{"formula": "S7Ta4Te", "sg": "P63mc, no. 186", "xc": "ML-r2SCAN+rVV10", "estimated energy gap [eV]": 0.00}
{"formula": "LaPt2ZnGe", "sg": "P4/nmm", "xc": "ML-r2SCAN", "estimated energy gap [eV]": 0.00}
{"formula": "CuNi2InO6", "sg": "R3", "xc": "ML-r2SCAN+U", "estimated energy gap [eV]": 0.13}
{"formula": "MnCo3Al2", "sg": "P-3m1", "xc": "ML-r2SCAN", "estimated energy gap [eV]": 0.00}
{"formula": "Ce4O9Si", "sg": "Fmmm, no. 69", "xc": "ML-r2SCAN", "estimated energy gap [eV]": 0.00}
{"formula": "In4Pt5Sn2", "sg": "Pbam, no. 55", "xc": "ML-r2SCAN", "estimated energy gap [eV]": 0.00}
{"formula": "Ge10La5Pt4", "sg": "P4/mbm, no. 127", "xc": "ML-r2SCAN", "estimated energy gap [eV]": 0.00}
{"formula": "Co6In2Te", "sg": "P-62m, no. 189", "xc": "ML-r2SCAN", "estimated energy gap [eV]": 0.00}
{"formula": "Cl6NY3", "sg": "P-1, no. 2", "xc": "ML-r2SCANh", "estimated energy gap [eV]": 4.90}
{"formula": "Au2O5TiZr", "sg": "R-3m, no. 166", "xc": "ML-r2SCAN", "estimated energy gap [eV]": 1.12}
{"formula": "Cu3MnPt", "sg": "P21/m, no. 11", "xc": "ML-r2SCAN", "estimated energy gap [eV]": 0.00}
{"formula": "BiNiO6Ta", "sg": "P42nm, no. 102", "xc": "ML-r2SCAN+U+rVV10", "estimated energy gap [eV]": 1.33}